Properties predicted by machine learning for materials that may not exist:

With ML-DFT (r2SCAN), we obtain for Y8Ti12P3Ru3S28N (C2/m) a density of 4.10 g/cm³.